Output of a DFT surrogate for materials that may not exist (not calculations).

ML-r²SCAN+rVV10 predicts that CaCu5-type ThIr5 (10-10) with a tetragonal Ta3B2 (100) overlayer has a contact potential Vc of -1.38 eV.